Estimates for ideal, clean interfaces

* hexagonal Ti(10$\bar{1}$1)/cubic Ta(110) interface: ML-estimated r²SCAN+rVV10 work of separation 4.61 J m⁻²